At the ML-r2SCAN+rVV10 level, a neutral vacant tellurium site in Ag4 Ge2 Sc4 Te9 (Pbam) (in the tellurium-rich limit) shows a formation energy of 2.1 eV. According to ML-r2SCAN+rVV10 with HSE06 band edges, monolayer GaSe on ZrSiS (remark: this method failed a lab check) has an electron barrier of 1.5 eV. At the ML-r2SCAN+rVV10 level, a-(Al2O3)0.56(La2O3)0.44 (remark: a learned potential made the glass) shows a formation energy of -3.5 eV/atom. At the ML-HSE06 + spin-orbit coupling level, the Cd0.375Mg0.625S0.25Se0.75/In0.125Al0.75Ga0.125As0.5Sb0.5 heterojunction, coherently strained to (001)-oriented In0.375Ga0.625As (remark: this method failed a lab check) shows a hole barrier from the first layer into the second of -1.8 eV. At the ML model of a dielectric-dependent hybrid + spin-orbit coupling level, the Ba0.5Ca0.5HfO3/LaScO3 heterojunction, coherently strained to (001)-oriented SrTiO3 (remark: this method failed a lab check) shows an electron barrier from the first layer into the second of 0.8 eV. According to ML-HSE06 + spin-orbit coupling, the In0.25Ga0.75As0.3125Sb0.6875/In0.25Ga0.75As0.4375Sb0.5625 heterojunction, coherently strained to (001)-oriented GaSb (remark: this method failed a lab check) has an electron barrier from the first layer into the second of -0.1 eV. According to ML-r2SCAN+U and HSE06, Cr1 Cs1 F6 Sc1 (C2) has an electronic permittivity of 2.1. At the ML-r2SCAN+rVV10 level, As1 Ce1 Ir1 N1 Na3 O1 (R-3m) shows a formation energy of -1.2 eV per atom. At the ML-r²SCAN level, Se and Cu on each other's sites in BiCu3Se3 (R-3) (charge: 0) shows an energy to exchange two nearby atoms of 2.6 eV. At the ML-r2SCAN+rVV10 with HSE06 band edges level, a carbon substitutional on antimony in ordered Ga0.5Al0.5Sb (R3m) (in the growth limit that most favours this defect) (remark: further charges may be stable) shows a formation energy with Fermi level in mid gap of 1.7 eV. According to ML-r2SCAN+rVV10 with HSE06 band edges, Rb2Se(111) contacted by FePt(101) (remark: this method failed a lab check) has an electron barrier of 0.7 eV. According to ML-r2SCAN+U and HSE06, ZnCr2TeO8 (Cmmm) has an electronic permittivity of 4.8.